Machine-learning estimates, not calculations

antifluorite Rh2P(111) on an orthorhombic NiSi(001) substrate; surrogate r²SCAN+rVV10; ideal work of separation 2.97 J/m²
tetragonal HfH2(101) on a monoclinic Hf2Te(100) substrate; surrogate r²SCAN+rVV10; ideal work of separation 1.67 J/m²
Pnma Ru2Si(001) on Pnma NiSi(011); surrogate r²SCAN+rVV10; ideal work of separation 3.28 J/m²
L12 Ni3Si(111) on a tetragonal Nb5Ge3(110) substrate; surrogate r²SCAN+rVV10; ideal work of separation 4.14 J/m²
SiO2(001) [I-42d] on an orthorhombic Ag2GeO3(001) substrate; surrogate r²SCAN+rVV10; ideal work of separation 2.14 J/m²
Co(0001) deposited on B-terminated HfB2(0001); surrogate r²SCAN+rVV10 (remark: this method has passed no lab check, and failed one on pairs that react); ideal work of separation 5.09 J/m²
tetragonal ZrH2(101) on a cubic LaS(100) substrate; surrogate r²SCAN+rVV10; ideal work of separation 1.2 J/m²
orthorhombic HfSi(210) on a tetragonal CoSn2(101) substrate; surrogate r²SCAN+rVV10; ideal work of separation 2.12 J/m²
Pm-3m VIr3(110) on Fm-3m Ca(100); surrogate r²SCAN+rVV10; ideal work of separation 3.01 J/m²
cubic ScPt(111) on a cubic GaAs(111)B substrate; surrogate r²SCAN+rVV10 (remark: this method failed a lab check: work of separation); ideal work of separation 2.24 J/m²
P-6m2 MoC(10-10) on Fd-3m Fe3O4(100); surrogate r²SCAN+rVV10; ideal work of separation 3.64 J/m²
cubic CsF(110) on an orthorhombic Zn2SnO4(001) [spinel (100)] substrate; surrogate r²SCAN+rVV10; ideal work of separation 1.28 J/m²
cubic ZnS(110) on an α-B6O(0001) substrate; surrogate r²SCAN+rVV10; ideal work of separation 1.67 J/m²
P63/mcm Hf5Ge3(10-10) on Pm-3m TbMg(100); surrogate r²SCAN+rVV10; ideal work of separation 2.93 J/m²
Pnma PtSi(101) on P-6m2 WC(10-11); surrogate r²SCAN+rVV10; ideal work of separation 3.4 J/m²
cubic NaBr(110) on an orthorhombic BiInO3(100) substrate; surrogate r²SCAN+rVV10; ideal work of separation 0.81 J/m²
L12 VIr3(110) on an antifluorite Rh2P(110) substrate; surrogate r²SCAN+rVV10; ideal work of separation 4.6 J/m²
Pnma TiB(001) on C2/m Ni3Sn4(001); surrogate r²SCAN+rVV10; ideal work of separation 3.39 J/m²
rhombohedral NdAlO3(0001) on an orthorhombic PbO(100) substrate; surrogate r²SCAN+rVV10; ideal work of separation 0.52 J/m²
tetragonal Ta3B2(100) on a bcc V(100) substrate; surrogate r²SCAN+rVV10; ideal work of separation 5.37 J/m²
Pm-3m CsCl(110) on P63/mmc InSe(0001); surrogate r²SCAN+rVV10; ideal work of separation 0.19 J/m²
orthorhombic V2B3(111) on an orthorhombic BaZnOS(010) substrate; surrogate r²SCAN+rVV10 (remark: this method failed a lab check: work of separation); ideal work of separation 0.82 J/m²
Ce(111) deposited on WO2(100); surrogate r²SCAN+rVV10 (remark: this method has passed no lab check, and failed one on pairs that react); ideal work of separation 2.62 J/m²
hexagonal Re(0001) on a tetragonal CuGaTe2(110) substrate; surrogate r²SCAN+rVV10 (remark: this method failed a lab check: work of separation); ideal work of separation 2.15 J/m²